film of BiS₂(101̄) on SrHfO₃(010); ML-r²SCAN+rVV10 (remark: this method failed a lab check); ideal work of separation (W_sep): 1.02 J m-2
I4/mmm TiAl3(001) on P4/nmm PbBrF(001); ML-r²SCAN+rVV10 (remark: this method failed a lab check); ideal work of separation (W_sep): 0.76 J m-2